Machine-learning estimates, not calculations

According to ML-estimated r2SCAN+rVV10, Pd(001) bonded to Si-terminated X1 oxyorthosilicate-type La2SiO5(010) (remark: this method failed a lab check: a work of adhesion's change between two substrates) has a work of interfacial separation per unit area of 0.98 J m⁻². At the ML-estimated r2SCAN+rVV10 level, monoclinic Ta6S(10-1) covered by trigonal Ta2C(0001) shows an interface separation energy of 4.45 J m⁻². At the ML-estimated r2SCAN+rVV10 level, body-centered cubic K(111) covered by A15 Nb3Te(111) shows an interface separation energy of 0.78 J m⁻². According to ML-estimated r2SCAN+rVV10, rutile-type IrO2(101) covered by tetragonal CoPt(101) has an interface separation energy of 3.11 J m⁻². According to ML-estimated r2SCAN+rVV10, I41/amd WB(001) on C2/m Zn2V2O7(021) (remark: this method failed a lab check: work of separation) has an interface separation energy of 0.94 J m⁻². According to ML-estimated r2SCAN+rVV10, rhombohedral CuGaO2(01-12) covered by orthorhombic SrSnO3(010) has an interface separation energy of 2 J m⁻². According to ML-estimated r2SCAN+rVV10, P6/mmm NbAu2(11-20) on P-3m1 PtTe2(0001) has an interface separation energy of 1.63 J m⁻². According to ML-estimated r2SCAN+rVV10, Cu3Au-type NbIr3(110) covered by rhombohedral B13C2(01-12) has an interface separation energy of 4.58 J m⁻². According to ML-estimated r2SCAN+rVV10, B2 NdCd(111) covered by monoclinic Pt5Se4(001) has an interface separation energy of 2.71 J m⁻². According to ML-estimated r2SCAN+rVV10, Al3Sc(111) bonded to rutile-type RuO2(110) (remark: this method has passed no lab check, and failed one on pairs that react) has a work of interfacial separation per unit area of 4.2 J m⁻². At the ML-estimated r2SCAN+rVV10 level, orthorhombic MgSiN2(100) covered by orthorhombic Nb2B3(010) (remark: this method failed a lab check: work of separation) shows an interface separation energy of 2.55 J m⁻². According to ML-estimated r2SCAN+rVV10, tetragonal TaRu(101) covered by full-Heusler Co2FeAl(111) has an interface separation energy of 4.49 J m⁻². According to ML-estimated r2SCAN+rVV10, tetragonal FePd(001) covered by FeB-type ZrGe(110) has an interface separation energy of 3.28 J m⁻². At the ML-estimated r2SCAN+rVV10 level, tetragonal KAgO(101) covered by cubic K2SiF6(111) shows an interface separation energy of 0.23 J m⁻². At the ML-estimated r2SCAN+rVV10 level, hexagonal NbN(10-10) covered by α-Ga(111) shows an interface separation energy of 1.59 J m⁻². At the ML-estimated r2SCAN+rVV10 level, I4/mcm Zr2Ni(211) on P63/mmc ZrNi3(10-11) shows an interface separation energy of 4.55 J m⁻². At the ML-estimated r2SCAN+rVV10 level, monoclinic Ni3Sn4(001) covered by CrB-type NiB(010) shows an interface separation energy of 2.67 J m⁻². At the ML-estimated r2SCAN+rVV10 level, I41md NbP(103) on R3m NiS(02-21) shows an interface separation energy of 1.69 J m⁻². According to ML-estimated r2SCAN+rVV10, cubic FeRh(100) covered by orthorhombic TiGe2(111) has an interface separation energy of 3.04 J m⁻². At the ML-estimated r2SCAN+rVV10 level, P6/mmm FeSn(10-10) on P3121 Se(10-10) (remark: this method failed a lab check: work of separation) shows an interface separation energy of 1.82 J m⁻². At the ML-estimated r2SCAN+rVV10 level, B2 HoHg(100) covered by orthorhombic Y3Ge5(010) shows an interface separation energy of 2.36 J m⁻². At the ML-estimated r2SCAN+rVV10 level, C54 RuAl2(111) covered by tetragonal V3B2(100) (remark: this method failed a lab check: work of separation) shows an interface separation energy of 4.06 J m⁻². At the ML-estimated r2SCAN+rVV10 level, cubic MgSe2(100) covered by cubic PbTe(100) shows an interface separation energy of 0.66 J m⁻². At the ML-estimated r2SCAN+rVV10 level, Ir(111) on La2SiO5(100) (X1 oxyorthosilicate structure) (remark: this method failed a lab check: a work of adhesion's change between two substrates) shows a work of interfacial separation per unit area of 1.09 J m⁻².